## Cs<sub>3</sub>Po<sub>3</sub>Sn [C2/m]
ML-HSE06 results
predicted bandgap: 1.42 eV

## (010)-oriented Pt<sub>2</sub>Rh<sub>3</sub>Ru<sub>4</sub> surface [C2/m]
ML-RPBE results
E<sub>ads</sub>(H) from RPBE: -0.46 eV

## K6Pb10S23 [Amm2]
ML-r2SCANh results
remark: without LO-TO splitting
top zone-centre optical mode: 421 cm⁻¹

## Au [Fm-3m], dilute-limit Rh incorporation
ML-r2SCAN results
heat of solution ΔH<sub>sol</sub> from the pure element: 0.53 eV

## PdRh<sub>2</sub>Ta [P4/mmm]
ML-r2SCAN results
predicted bandgap: 0.00 eV

## GaLa<sub>2</sub>Pd<sub>6</sub> [P-3m1]
ML-r2SCAN results
plasma frequency: 3.87 eV

## crystalline Ti3ZrN4 on amorphous ZrO2 with 4.5 O/nm² between them
ML-r2SCAN results
remark: a learned potential made the glass; this method failed a lab check
gate electrode EWF: 4.41 eV

## Ni2Fe3V6IrO24 [R3]
ML-r2SCAN+U results
CBM effective mass: 14.4 m₀

## IrRhTaZn [F-43m]
ML-r2SCAN results
plasma frequency: 4.08 eV

## (001)-oriented N<sub>6</sub>Nb<sub>3</sub>Y surface [P2<sub>1</sub>/m], from the bulk band edges
ML-r2SCAN results
VBM depth below vacuum: 5.36 eV

## La2Dy3Pt4 [P21/c], (10-1) surface
ML-r2SCAN results
work function: 2.97 eV

## (100)-oriented Li<sub>2</sub>Ag<sub>4</sub>V<sub>6</sub>O<sub>18</sub>·2H<sub>2</sub>O surface [P-1], from the bulk band edges
ML-r2SCAN results
VBM depth below vacuum: 6.23 eV

## AgEuS2 [R-3m]
ML-r2SCAN results
plasma frequency: 1.22 eV

## Cu<sub>2</sub>O<sub>4</sub>ScY [P-3m1], Va<sub>Y</sub> center, in the growth that favours it most
ML-r2SCAN with HSE06 band edges results
remark: further charges may be stable
formation energy with the Fermi level at midgap: 1.06 eV

## GaGeOF5 [P1]
ML-r2SCAN, quasi-harmonic to first order results
r²SCAN orientation-averaged coefficient of linear thermal expansion at 300 K: 18.5 ×10⁻⁶ K⁻¹

## CuF<sub>16</sub>InLa<sub>3</sub>Sr [P1], at 300 K
ML-r2SCAN results
κ<sub>L</sub> (isotopically pure): 1.10 W m-1 K-1

## AsNiTa<sub>2</sub> [P2<sub>1</sub>/m]
ML-r2SCAN+rVV10 results
predicted bandgap: 0.00 eV

## CaN<sub>2</sub>NbTi<sub>2</sub> [P-3m1]
ML-r2SCAN results
shear modulus G: 76 GPa

## AlGaAs<sub>2</sub>(001)–HfRu interface
ML-r2SCAN with HSE06 band edges results
remark: this method failed a lab check
barrier height Φ<sub>Bn</sub>: 0.84 eV

## ordered AgGa<sub>0.5</sub>Al<sub>0.5</sub>Se<sub>2</sub> [I-42m]
ML-r2SCAN results
electronic dielectric constant: 6.99

## film of Ca<sub>3</sub>Nb on SiO<sub>2</sub>
ML-r2SCAN results
remark: a learned potential made the glass; this method failed a lab check
gate electrode EWF: 3.00 eV

## SnMoO5 [P41212]
ML-r2SCAN+rVV10 results
predicted bandgap: 2.76 eV

## CuAl2-type FeGe<sub>2</sub>, Va<sub>Fe</sub>[0] center, Fe-rich
ML-r2SCAN results
E<sub>f</sub>: 1.30 eV

## La<sub>6</sub>O<sub>12</sub>Te [R-3]
ML-r2SCAN results
predicted bandgap: 3.57 eV